Estimated by a model fitted to DFT

## o-HfO2 [Pca21], N_O-P_Hf pair
surrogate HSE06 results
complex binding energy with E_F at mid-gap: 1.08 eV

## zincite (ZnO), S at a site normally held by O immediately neighbouring the Ge_Zn substitutional defect
ML-estimated HSE06 results
binding energy (positive if they attract) (between neutral defects): 0.17 eV

## θ-Al2O3, Ag on Al's site next to Si on Al's site
ML-HSE06 results
binding energy (positive if they attract) (Ag_Al(-2) + Si_Al(+1) → Ag_Al–Si_Al(-1)): 1.2 eV

## In0.5Ga0.5As, with In and Ga in alternate (001) planes (the real alloy is mostly random), Be on Ga's site next to interstitial Li
ML-predicted HSE06 results
binding energy (positive if they attract) (between neutral defects): 0.96 eV

## h-BN, Be_B substitutional defect immediately neighbouring a single Hf atom replacing B
estimated HSE06 results
binding energy associated with Be_B(0) + Hf_B(+1) → Be_B–Hf_B(+1): 0.9 eV

## zinc-blende SiGe, interstitial Cu next to interstitial Li, an ordered alloy
surrogate HSE06 results
pair binding energy (Cu_i(+1) + Li_i(+1) → Cu_i–Li_i(+2)): -0.1 eV

## α-quartz SiO2, B on Si's site next to Na on Si's site
surrogate HSE06 results
binding energy (Fermi level at mid-gap): 0.15 eV

## β-Ga2O3 [C2/m], Cl on O's site next to interstitial Li
surrogate HSE06 results
energy released by the reaction Cl_O(+1) + Li_i(+1) → Cl_O–Li_i(+2): -0.35 eV

## 4H-SiC, F on C's site next to Te on Si's site
surrogate HSE06 results
charge-conserving binding energy for F_C(0) + Te_Si(0) → F_C–Te_Si(0): 2.81 eV

## monoclinic ZrO2, empty O lattice site adjacent to a vacancy left by a missing O atom
ML-estimated HSE06 results
Fermi-level-dependent binding energy at the conduction band's bottom: 0.21 eV

## bulk 2H-WS2, nearest-neighbor pair of Sn in place of one W atom and a Si_S substitution
ML-HSE06 results
binding energy evaluated at the conduction band's bottom: -0.71 eV

## InGaZnO4 [P2/m], Fe_In-Na_i complex, an ordered alloy
ML-HSE06 results
binding energy with the Fermi level at the valence band's top: -0.23 eV